Task: estimate the ML-r2SCAN+D3 result for a-Te73Si27 (remark: a learned potential made the glass).
Answer: E_form 0.03 eV atom⁻¹

Q: What does ML-r2SCAN+D3 give for a-Ga31Sb26S19As14Ge10 (remark: a learned potential made the glass)?
A: The E_form is -0.22 eV atom⁻¹.